Estimated by a model fitted to DFT

tetragonal Ba2SnO4(001)/hexagonal YCuO2(11-22)
functional: surrogate r²SCAN+rVV10
work of separation W_sep: 0.97 J/m2

hexagonal Zr5Si3(0001)/cubic Nb(110)
functional: surrogate r²SCAN+rVV10
work of separation W_sep: 3.99 J/m2

Pm-3m ThRh3(110) on P21/m TiS3(001)
functional: surrogate r²SCAN+rVV10
remark: this method failed a lab check: work of separation
work of separation W_sep: 2.19 J/m2

R-3c LaCuO3(01-12) on P-421c Pd4Se(100)
functional: surrogate r²SCAN+rVV10
work of separation W_sep: 2.52 J/m2

trigonal HfS2(0001)/orthorhombic RuGa2(001)
functional: surrogate r²SCAN+rVV10
work of separation W_sep: 0.76 J/m2

tetragonal TiAlN2(110) [rock salt (100)]/tetragonal ZrSiSe(001)
functional: surrogate r²SCAN+rVV10
work of separation W_sep: 0.84 J/m2

orthorhombic Pb3O4(110)/cubic SrF2(111)
functional: surrogate r²SCAN+rVV10
work of separation W_sep: 0.32 J/m2

cubic Cu(100)/hexagonal CuScO2(11-22)
functional: surrogate r²SCAN+rVV10
remark: this method failed a lab check: work of separation
work of separation W_sep: 1.74 J/m2

cubic Rh(111)/monoclinic TaSe3(10-1)
functional: surrogate r²SCAN+rVV10
work of separation W_sep: 1.15 J/m2

Y(0001) on top of PtCoO2(01−12)
functional: surrogate r²SCAN+rVV10
remark: this method has passed no lab check, and failed one on pairs that react
work of separation W_sep: 4.13 J/m2

tetragonal CuAu(101)/tetragonal PbBrF(001)
functional: surrogate r²SCAN+rVV10
remark: this method failed a lab check: work of separation
work of separation W_sep: 0.44 J/m2

tetragonal SrGa4(112)/orthorhombic DyCl3(001)
functional: surrogate r²SCAN+rVV10
remark: this method failed a lab check: work of separation
work of separation W_sep: 0.47 J/m2

Im-3m Mo(111) on R32 Ni3S2(01-12)
functional: surrogate r²SCAN+rVV10
work of separation W_sep: 4.18 J/m2

Pa-3 PdSb2(100) on Cmcm V2B3(010)
functional: surrogate r²SCAN+rVV10
work of separation W_sep: 2.73 J/m2

orthorhombic NbB(010)/cubic Ir(110)
functional: surrogate r²SCAN+rVV10
work of separation W_sep: 5.72 J/m2

tetragonal IrO2(101)/tetragonal TiH2(101)
functional: surrogate r²SCAN+rVV10
work of separation W_sep: 4.27 J/m2

tetragonal Zr3GeO8(101)/hexagonal GaN(11-20)
functional: surrogate r²SCAN+rVV10
work of separation W_sep: 1.62 J/m2

Ru(0001) on top of NbSi2(0001)
functional: surrogate r²SCAN+rVV10
remark: this method has passed no lab check, and failed one on pairs that react
work of separation W_sep: 4.84 J/m2

cubic TbHg(110)/orthorhombic Ca2Ge(011)
functional: surrogate r²SCAN+rVV10
remark: this method failed a lab check: work of separation
work of separation W_sep: 1.46 J/m2

orthorhombic BaPdS2(010)/tetragonal ScPO4(100)
functional: surrogate r²SCAN+rVV10
work of separation W_sep: 0.85 J/m2

cubic Tl2PtCl6(111)/tetragonal Ba2HfS4(001)
functional: surrogate r²SCAN+rVV10
work of separation W_sep: 0.42 J/m2

Pm-3m FeRh(100) on Pna21 BiInO3(110)
functional: surrogate r²SCAN+rVV10
remark: this method failed a lab check: work of separation
work of separation W_sep: 2.28 J/m2

trigonal Te(10-10)/SiC(110) (F-43m)
functional: surrogate r²SCAN+rVV10
work of separation W_sep: 1.32 J/m2

P4/mmm CoPt(100) on R-3m Sb(0001)
functional: surrogate r²SCAN+rVV10
work of separation W_sep: 2.19 J/m2